Machine-learning estimates, not calculations

| Compound | Functional | Remark | Interfacial work of separation [J m-2] |
|---|---|---|---|
| monoclinic ZrS<sub>3</sub>(001)/orthorhombic YAlO<sub>3</sub>(100) | ML-estimated r2SCAN+rVV10 | - | 0.49 |
| fcc Ag(111)/tetragonal Dy<sub>2</sub>O<sub>2</sub>Te(103) | ML-estimated r2SCAN+rVV10 | this method failed a lab check: work of separation | 0.9 |
| rhombohedral Ti<sub>2</sub>O<sub>3</sub>(11-20)/cubic Ir(100) | ML-estimated r2SCAN+rVV10 | - | 3.12 |
| Pm-3m FeCo(110) on Pnma PdGe(111) | ML-estimated r2SCAN+rVV10 | - | 3.45 |
| Fm-3m VN(100) on P-6m2 WC(10-11) | ML-estimated r2SCAN+rVV10 | - | 3.55 |
| Pm-3m SrMg(110) on Pn-3m Cu2O(110) | ML-estimated r2SCAN+rVV10 | this method failed a lab check: work of separation | 2.58 |
| rhombohedral Ni<sub>3</sub>S<sub>2</sub>(21-31)/cubic MgAu(111) | ML-estimated r2SCAN+rVV10 | - | 1.44 |
| cubic MgAu(111)/monoclinic HfTe<sub>3</sub>(001) | ML-estimated r2SCAN+rVV10 | - | 0.95 |
| orthorhombic W<sub>2</sub>C(010)/α-Ti<sub>3</sub>AlC<sub>2</sub>(0001) | ML-estimated r2SCAN+rVV10 | - | 5.03 |
| C2/m Pt3Si(110) on I41/amd ScPO4(110) | ML-estimated r2SCAN+rVV10 | this method failed a lab check: work of separation | 0.84 |
| AlB2-type YSi<sub>2</sub>(10-11)/orthorhombic MoO<sub>3</sub>(100) | ML-estimated r2SCAN+rVV10 | this method failed a lab check: work of separation | 1.61 |
| film of Pt<sub>3</sub>Sn(111) on TaN(10−11) (ε-TaN structure) | ML-estimated r2SCAN+rVV10 | this method has passed no lab check, and failed one on pairs that react | 3.05 |
| antiperovskite K<sub>3</sub>OI(110)/tetragonal MgH<sub>2</sub>(100) | ML-estimated r2SCAN+rVV10 | - | 0.26 |
| tetragonal CoPt(100)/tetragonal TiAl(110) | ML-estimated r2SCAN+rVV10 | - | 4.82 |
| hexagonal Hf<sub>5</sub>Si<sub>3</sub>(10-10)/fcc Cu(100) | ML-estimated r2SCAN+rVV10 | - | 3.72 |
| Rh(001) on TiSi2(010) (C54 structure) | ML-estimated r2SCAN+rVV10 | this method has passed no lab check, and failed one on pairs that react | 5.27 |
| hexagonal Zn(0001)/hexagonal Ni<sub>3</sub>N(10-11) | ML-estimated r2SCAN+rVV10 | - | 3.69 |
| I-4 Ni3P(101) on P63/mmc Na3P(10-10) | ML-estimated r2SCAN+rVV10 | this method failed a lab check: work of separation | 1.45 |
| tetragonal Bi<sub>2</sub>O<sub>2</sub>Se(101)/orthorhombic Ag<sub>2</sub>BaSnS<sub>4</sub>(001) | ML-estimated r2SCAN+rVV10 | - | 0.38 |
| film of Ga(010) on ZrO<sub>2</sub>(210) (polar orthorhombic hafnia structure) | ML-estimated r2SCAN+rVV10 | this method failed a lab check: a work of adhesion's change between two substrates | 0.84 |
| hexagonal SrP(10-10)/PbFCl-type LaSF(101) | ML-estimated r2SCAN+rVV10 | - | 1.39 |
| Pnma TiB(001) on Pm-3m Sc3InN(110) | ML-estimated r2SCAN+rVV10 | - | 3.32 |
| Pm-3m HoMg(100) on P4/nmm NdOBr(001) | ML-estimated r2SCAN+rVV10 | this method failed a lab check: work of separation | 0.63 |
| trigonal La<sub>2</sub>O<sub>3</sub>(0001)/tetragonal Tb<sub>2</sub>O<sub>2</sub>Te(101) | ML-estimated r2SCAN+rVV10 | - | 1.04 |